At the ML-r²SCAN level, a pair of Ge_Al and Al_Ge antisite defects in Al₂GeS₄ in Cccm (charge: 0) shows an energy required to interchange two atoms on nearby lattice sites of 1.11 eV.
At the ML-r²SCAN level, a pair of Al_O and O_Al antisite defects in Ga₃AlO₄F₄ in C2 (charge: 0) shows an energy required to interchange two atoms on nearby lattice sites of 10.39 eV.
At the ML-r²SCAN level, the rhodium–dysprosium anti-site defect pair in cubic DyRh3C in Pm-3m, #221 (charge: 0) shows an energy required to interchange two atoms on nearby lattice sites of 4.96 eV.
According to ML-r²SCAN, a pair of Ir_Sb and Sb_Ir antisite defects in Zr₅IrSb₃ in P6₃/mcm (charge: 0) has an energy required to interchange two atoms on nearby lattice sites of 1.61 eV.
According to ML-r²SCAN, a pair of Pd_Sn and Sn_Pd antisite defects in CaPd₄Sn₂ in I4/mcm (charge: 0) has an energy required to interchange two atoms on nearby lattice sites of 1.51 eV.
At the ML-r²SCAN level, a pair of Co_B and B_Co antisite defects in CeCoB₄ in Cmmm (charge: 0) shows an energy required to interchange two atoms on nearby lattice sites of 2.56 eV.
At the ML-r²SCAN level, a pair of Lu_Ni and Ni_Lu antisite defects in NiLu₂S₄ in C2/m (charge: 0) shows an energy required to interchange two atoms on nearby lattice sites of 1.28 eV.
At the ML-r²SCAN level, a pair of Cu_Tl and Tl_Cu antisite defects in CuTlO₂ in P6₃/mmc (charge: 0) shows an energy required to interchange two atoms on nearby lattice sites of 1.24 eV.
According to ML-r²SCAN, a pair of Ca_As and As_Ca antisite defects in Ca₂As₂O₇ (dicalcium diarsenate) in Fd3̄m (charge: 0) has an energy required to interchange two atoms on nearby lattice sites of 3.43 eV.
At the ML-r²SCAN level, the zinc–boron anti-site defect pair in tetragonal MnZnB in P4/nmm, #129 (charge: 0) shows an energy required to interchange two atoms on nearby lattice sites of 2.37 eV.
According to ML-r²SCAN, a pair of In_Sr and Sr_In antisite defects in SrIn in Fdd2 (charge: 0) has an energy required to interchange two atoms on nearby lattice sites of 2.22 eV.
According to ML-r²SCAN, a pair of Pd_Sc and Sc_Pd antisite defects in ScPd₃C₂S₂ in P3m1 (charge: 0) has an energy required to interchange two atoms on nearby lattice sites of 1.76 eV.
According to ML-r²SCAN, O and Ba on each other's sites in BaRu3O12 in R3c (charge: 0) has an energy required to interchange two atoms on nearby lattice sites of 4.31 eV.
According to ML-r²SCAN, a pair of Ta_Mn and Mn_Ta antisite defects in TaMn₇ in Im3̄m (charge: 0) has an energy required to interchange two atoms on nearby lattice sites of -0.06 eV.
At the ML-r²SCAN level, Ti and Mg on each other's sites in Mg15Ti in P-6m2 (charge: 0) shows an energy required to interchange two atoms on nearby lattice sites of 0.04 eV.
At the ML-r²SCAN level, Si and Ti on each other's sites in SrTiSi3O9 in P-6c2 (charge: 0) shows an energy required to interchange two atoms on nearby lattice sites of 1.45 eV.